Neural-network predictions for possibly hypothetical materials (not simulated directly)

Calculations on a bismuth dopant on a tellurium site in tellurium trioxide (No. 2) (in the growth limit that most favours this defect) with ML-r2SCAN with HSE06 band edges (remark: further charges may be stable) yield a formation energy with Fermi level in mid gap of 4.15 eV.
Calculations on Zr₅PdIn₄ (No. 221) with ML-r2SCAN yield an estimated band gap of 0.00 eV.
With ML-r2SCAN, we obtain for Mg16AlGaSi2 (P3m1) a bulk modulus of 47.0 GPa.
With an ML model of a learned potential, we obtain for melt-quenched amorphous As₈Ge₂₅Se₆₇ a density of 3.95 g/cm³.
With ML-r2SCAN, we obtain for the (0001) surface of Sc7As8N16 (P-3m1) a work function of 5.50 eV.
Calculations on amorphous Ta77Hf12Ti11 oxide with ML-r2SCAN (remark: a learned potential made the glass) yield a static dielectric constant of 19.5.
Calculations on NH₄B₃O₅ (No. 15) with ML-r2SCAN yield a formation energy of -1.72 eV/atom.
Calculations on the In₀.₁₈₇₅Al₀.₂₅Ga₀.₅₆₂₅As/Al₀.₆₂₅Ga₀.₃₇₅As heterojunction on GaAs(110) with ML-HSE06 + spin-orbit coupling (remark: this method failed a lab check) yield an electron barrier from the first layer into the second of 0.19 eV.